Surrogate-model predictions

According to estimated HSE06, a complex of a Re_Si substitution and an extra, interstitial copper atom in α-quartz SiO2 has a binding energy of the -2 complex of 0.57 eV.
According to ML-HSE06, substitutional Fe on the Hf site as a nearest neighbour of Si occupying one Hf site in ferroelectric orthorhombic HfO2 has a binding energy of the complex formed via Fe_Hf(-2) + Si_Hf(-2) → Fe_Hf–Si_Hf(-4) of -0.23 eV.